Estimates from a network trained on simulations for possibly hypothetical materials (not calculations).

According to ML-PBE0, cubic BaSr7Ac8Ga8Ir8O48 (F-43m) has a predicted band gap Eg of 1.66 eV. According to ML-HSE06, monoclinic Na2KHg2F7 (C2/m) has a predicted band gap Eg of 3.45 eV. At the ML-HSE06 level, tetragonal Sc5PSe4 (I4/m) shows a predicted band gap Eg of 0.00 eV. According to ML-HSE06, Ag2CuIrO4Te (P212121) has a predicted band gap Eg of 1.53 eV. At the ML-HSE06 level, tetragonal Tl3In21Si2As4S32 (P-4) shows a predicted band gap Eg of 1.21 eV. At the ML-HSE06 level, Ca3YTi4N8 (R-3m) shows a predicted band gap Eg of 0.00 eV. At the ML-HSE06 level, tetragonal Y2CuO4 (I4/mmm) shows a predicted band gap Eg of 2.28 eV. At the ML-HSE06 level, orthorhombic Pd2GeGa (Pmc21) shows a predicted band gap Eg of 0.00 eV. At the ML-HSE06 level, Ag2SbS3 (Imm2) shows a predicted band gap Eg of 0.00 eV. According to ML-HSE06, orthorhombic NaMoSnSe2S (Cmcm) has a predicted band gap Eg of 0.29 eV. At the ML-HSE06 level, Al2NiSnPbO7 (C2/c) shows a predicted band gap Eg of 3.84 eV. According to ML-HSE06, Nb3AsS3 (P63/m) has a predicted band gap Eg of 0.00 eV. At the ML-HSE06 level, cubic RuSb (Pm-3m) shows a predicted band gap Eg of 0.00 eV. At the ML-HSE06 level, monoclinic Cs2PbSnCl6 (P21/c) shows a predicted band gap Eg of 2.23 eV. At the ML-HSE06 level, rhombohedral Ca9Mn2Pb3N4 (R32) shows a predicted band gap Eg of 0.04 eV. At the ML-HSE06 level, Na5LiMgCl8 (P21) shows a predicted band gap Eg of 6.61 eV. At the ML-HSE06 level, rhombohedral V3WTe7Se (R3m) shows a predicted band gap Eg of 0.07 eV. At the ML-HSE06 level, Rb3AcMgSiTe6 (P2) shows a predicted band gap Eg of 1.84 eV. According to ML-HSE06, monoclinic Ni2LaMoO6 (P21/c) has a predicted band gap Eg of 1.61 eV. According to ML-HSE06 with spin-orbit coupling, CsV2GaAg2Te5 (P21) has a predicted band gap Eg of 1.21 eV. According to ML-HSE06, triclinic MnNi2O4 (P-1) has a predicted band gap Eg of 1.93 eV. At the ML-HSE06 level, CaHg2F11 (I4/mcm) shows a predicted band gap Eg of 0.33 eV. According to ML-HSE06, rhombohedral Ba2AsBr (R-3m) has a predicted band gap Eg of 1.76 eV. According to ML-HSE06, triclinic Mg2Ta2O7 (P1) has a predicted band gap Eg of 5.02 eV.